Machine-learning estimates for possibly hypothetical materials (not calculations).

[ML-HSE06] NiZnSrF6 (P-31c): predicted E_gap = 6.48 eV
[ML-HSE06 with spin–orbit coupling] interface of Cd0.3125Zn0.6875Se with Mg0.4375Zn0.5625Se, strained to Zn0.875Cd0.125Se (001) (remark: this method failed a lab check): conduction band offset ΔE_c (positive if lower in Zn0.6875Cd0.3125Se) = 0.47 eV
[ML-r2SCAN] Cd2AgAtO6 (R3): ΔH_f = -0.65 eV per atom
[ML-HSE06 with spin–orbit coupling] interface of Ga0.5625In0.4375P with In0.5Al0.375Ga0.125As0.9375P0.0625, strained to AlP (001) (remark: this method failed a lab check): valence band offset ΔE_v (positive if lower in In0.5Al0.375Ga0.125As0.9375P0.0625) = -0.45 eV
[ML-r2SCAN] In4SnS8 (R3m), (01-18) surface: E_vac − E_VBM = 6.23 eV
[ML-HSE06] Bi4NiTe7 (P-3m1): predicted E_gap = 0.72 eV
[ML-r2SCAN] PdScGe (Pnma): ω_p = 3.62 eV
[ML-r2SCAN] Rh6PtIr7Cu5Fe (P4/mmm): ω_p = 4.44 eV
[ML-r2SCAN and r2SCAN+rVV10] Sr3Gd2GeMo3O13 (C2/m): optical permittivity ε_opt = 6.16
[ML-r2SCAN] a-ZrO2 covered by AlSc (remark: a learned potential made the glass; this method failed a lab check): WF_eff = 3.64 eV
[ML-r2SCAN+rVV10 with HSE06 band edges] CdSbP (C2), O on P's site (remark: further charges may be stable): acceptor level (0/-1) above E_v = 0.57 eV
[ML-r2SCAN+rVV10 with HSE06 band edges] Sb8Se3S9 (P-1), Ca on Sb's site, in the growth that favours it most (remark: further charges may be stable): defect formation energy E^f for a mid-gap Fermi level = 0.37 eV
[ML-r2SCAN with HSE06 band edges] RhSn2–AlGaN2(0001) interface (remark: this method failed a lab check): E_c − E_F at the interface = 1.52 eV
[ML-BEEF-vdW, on RPBE's structures] Al4Sc5Si10 (Immm), (110)-oriented surface: E_ads(H) from BEEF-vdW = -0.43 eV
[ML-r2SCAN, quasi-harmonic to first order] GaNbScN (P-6m2): direction-averaged linear expansion coefficient α_L(300 K) computed with the r2SCAN functional = 8.1 ppm/K
[ML-r2SCAN] Ti4ScN5 (R-3m), V_N[0] center, N-rich growth conditions: E_form = 3.14 eV
[ML-r2SCAN+U+rVV10] Sn2CrRbCl8 (P-1): effective mass of electrons = 8.0 m_0
[ML-r2SCAN] La4Al3Ga3AgSn4Pt3 (P-4m2): predicted E_gap = 0.00 eV
[ML-r2SCAN+rVV10 with HSE06 band edges] tetragonal yttrium tetraboride (100) on rhombohedral sodium nitrate (11-20) (remark: this method failed a lab check): E_c − E_F at the interface = 0.99 eV
[ML-r2SCAN+rVV10 with HSE06 band edges] LaSe2 (P21/c), P on Se's site, in the growth that favours it most (remark: further charges may be stable): defect formation energy E^f for a mid-gap Fermi level = 0.22 eV
[ML-r2SCAN+rVV10 with HSE06 band edges] vanadium(110) coating on potassium chloride (110) (rock salt structure): E_c − E_F at the interface = 1.32 eV
[ML-r2SCAN] NiFeMn4B4 (Pc), (230)-oriented surface: work function Φ = 4.61 eV
[ML-r2SCAN] BiNdCa (I4/mmm) (remark: without LO-TO splitting): maximum zone-center phonon frequency (no LO-TO splitting) = 181 1/cm
[ML-HSE06] NbLi2F7 (C2/c): predicted E_gap = 6.90 eV
[ML-r2SCAN+rVV10] amorphous Zn79Ti21 oxide (remark: a learned potential made the glass): density = 5.20 g/cm^3
[ML-r2SCAN] Pu4YO10 (I4/m), one yttrium and one plutonium atom with their lattice sites swapped, charge: 0: defect formation energy E_form of a closely spaced antisite pair = 0.44 eV
[ML-r2SCAN+U] ScMnO2 (Pna2_1): predicted E_gap = 1.70 eV
[ML-r2SCAN] Hf2V4Ca3C3 (C2/c), neutral C vacancy, C-rich: E_form = 2.76 eV
[an ML model of a dielectric-dependent hybrid with spin–orbit coupling] interface of lanthanum scandate with KSb0.5Ta0.5O3, strained to SrHfO3 (001) (remark: this method failed a lab check): valence band offset ΔE_v (positive if lower in KTa0.5Sb0.5O3) = 0.20 eV
[ML-r2SCAN+rVV10 with HSE06 band edges] monoclinic hafnium trisulfide (001) covered by cubic copper(I) chloride (100): valence band offset ΔE_v (positive if lower in HfS3) = 0.98 eV
[ML-r2SCAN] Ga4ZnO7 (C2/c): average lattice thermal conductivity κ_L at 300 K without isotope scattering (Boltzmann transport equation, r2SCAN) = 4.2 W/(m·K)
[ML-r2SCAN with HSE06 band edges] dinickel germanide–N-terminated diamond(100) interface (remark: this method failed a lab check): E_c − E_F at the interface = 3.15 eV